Within ML-r2SCAN with HSE06's shift, amorphous Ge74Ta26 oxide (remark: a learned potential made the glass; this method failed a lab check) is found to have a predicted optical band gap E_g from the Tauc plot of 5.0 eV. non-crystalline MgSbSe (atomic ratio Mg:Sb:Se = 19:14:67) was studied in ML-r2SCAN with HSE06's shift (remark: a learned potential made the glass; this method failed a lab check), where its predicted optical band gap E_g from the Tauc plot equals 1.6 eV. Within ML-r2SCAN with HSE06's shift, amorphous Au73B27 oxynitride with 9% N (remark: a learned potential made the glass; this method failed a lab check) is found to have a predicted optical band gap E_g from the Tauc plot of 3.0 eV. Within ML-r2SCAN with HSE06's shift, amorphous Zn66Co24W10 oxide (remark: a learned potential made the glass; this method failed a lab check) is found to have a predicted optical band gap E_g from the Tauc plot of 3.4 eV. Within ML-r2SCAN with HSE06's shift, non-crystalline In–Sn–Al–Ca–O (12.8 at.% In, 11.3 at.% Sn, 9.3 at.% Al, 5.4 at.% Ca and 61.2 at.% O) (remark: a learned potential made the glass; this method failed a lab check) is found to have a predicted optical band gap E_g from the Tauc plot of 2.9 eV. non-crystalline Zr–Al–Ta–Si–O–N (12.9 at.% Zr, 10.4 at.% Al, 9 at.% Ta, 3.6 at.% Si, 50 at.% O and 14.1 at.% N) was studied in ML-r2SCAN with HSE06's shift (remark: a learned potential made the glass; this method failed a lab check), where its predicted optical band gap E_g from the Tauc plot equals 3.9 eV. amorphous As49B42Mg9 oxide was studied in ML-r2SCAN with HSE06's shift (remark: a learned potential made the glass; this method failed a lab check), where its predicted optical band gap E_g from the Tauc plot equals 5.1 eV. non-crystalline GeAsS (atomic ratio Ge:As:S = 12:8:80) was studied in ML-r2SCAN with HSE06's shift (remark: a learned potential made the glass; this method failed a lab check), where its predicted optical band gap E_g from the Tauc plot equals 2.4 eV. non-crystalline Si–Al–Hf–Zr–O–N (28.6 at.% Si, 3.3 at.% Al, 2.9 at.% Hf, 1.4 at.% Zr, 49.8 at.% O and 14 at.% N) was studied in ML-r2SCAN with HSE06's shift (remark: a learned potential made the glass; this method failed a lab check), where its predicted optical band gap E_g from the Tauc plot equals 4.7 eV. Within ML-r2SCAN with HSE06's shift, non-crystalline Ga–La–O–N (40.2 at.% Ga, 2.1 at.% La, 46.2 at.% O and 11.5 at.% N) (remark: a learned potential made the glass; this method failed a lab check) is found to have a predicted optical band gap E_g from the Tauc plot of 3.2 eV. non-crystalline Ti–Hf–Y–O (17.7 at.% Ti, 11.6 at.% Hf, 4.8 at.% Y and 65.9 at.% O) was studied in ML-r2SCAN with HSE06's shift (remark: a learned potential made the glass; this method failed a lab check), where its predicted optical band gap E_g from the Tauc plot equals 4.2 eV. Within ML-r2SCAN with HSE06's shift, non-crystalline Ge–Al–Y–O (20.8 at.% Ge, 9 at.% Al, 6.1 at.% Y and 64.2 at.% O) (remark: a learned potential made the glass; this method failed a lab check) is found to have a predicted optical band gap E_g from the Tauc plot of 4.7 eV. non-crystalline Ge–Ta–Si–Ti–O (11.2 at.% Ge, 8.6 at.% Ta, 7 at.% Si, 5.1 at.% Ti and 68.1 at.% O) was studied in ML-r2SCAN with HSE06's shift (remark: a learned potential made the glass; this method failed a lab check), where its predicted optical band gap E_g from the Tauc plot equals 4.8 eV. a-LiGeSb (atomic ratio Li:Ge:Sb = 73:22:5) was studied in ML-r2SCAN with HSE06's shift (remark: a learned potential made the glass; this method failed a lab check), where its predicted optical band gap E_g from the Tauc plot equals 2.0 eV. Within ML-r2SCAN with HSE06's shift, non-crystalline GaTeSe (atomic ratio Ga:Te:Se = 45:12:43) (remark: a learned potential made the glass; this method failed a lab check) is found to have a predicted optical band gap E_g from the Tauc plot of 1.5 eV. Within ML-r2SCAN with HSE06's shift, non-crystalline ZnSiSe (atomic ratio Zn:Si:Se = 9:24:67) (remark: a learned potential made the glass; this method failed a lab check) is found to have a predicted optical band gap E_g from the Tauc plot of 2.3 eV.